Surrogate-model predictions

[ML-estimated HSE06] In0.5Ga0.5As, with In and Ga in alternate (001) planes (the real alloy is mostly random), C in place of one Ga atom next to substitutional Sb on the In sublattice: fixed-charge binding energy (q = +1) = -0.08 eV
[ML-HSE06] 4H-SiC, complex of a missing carbon atom and substitutional vanadium on the carbon site: binding energy (positive if they attract) (vanadium_C(-1) + v_C(-1) → vanadium_C–v_C(-2)) = 2.46 eV